These calculated values have been blurred a little, so none is exact

According to approximate HSE06, the first-neighbour pair formed by the O vacancy and Zr occupying one Hf site in o-HfO2 (Pca21) has a binding energy (positive if they attract) (Zr_Hf(0) + v_O(+1) → Zr_Hf–v_O(+1)) of -0.15 eV.